{"formula": "ordered In0.25Ga0.75P", "sg": "No. 121", "xc": "ML-r2SCAN", "K_0 [GPa]": 82}
{"formula": "Sc8HfN6", "sg": "R-3", "xc": "ML-r2SCAN", "bulk resistivity at room temperature [μΩ·cm]": 22.9}
{"formula": "C8H8N6NiS2", "sg": "No. 14", "xc": "ML-r2SCAN+rVV10", "CBM effective mass [m₀]": 10.4}
{"formula": "Mg2Si (110) covered by Yb (110)", "xc": "ML-r2SCAN+rVV10", "remark": "this method failed a lab check", "ideal work of separation [J m⁻²]": 1.66}
{"formula": "1L MoSi2N4 contacted by Tl (10-10)", "xc": "ML-r2SCAN+rVV10", "unrelaxed interfacial cleavage energy [J m⁻²]": 0.30}
{"formula": "amorphous In6Ge13Sn8Se73", "xc": "ML-r2SCAN with HSE06's shift", "remark": "a learned potential made the glass; this method failed a lab check", "predicted Tauc gap [eV]": 1.40}
{"formula": "Li-Mg-Pt-Al compound LiMgPt2Al2", "sg": "No. 164", "case": "(10-13) surface plane", "xc": "ML-r2SCAN", "E_surf [J m⁻²]": 1.30}
{"formula": "CsIO3 (011)", "sg": "No. 38", "case": "from the bulk band edges", "xc": "ML-HSE06", "ionization potential (IP) [eV]": 6.35}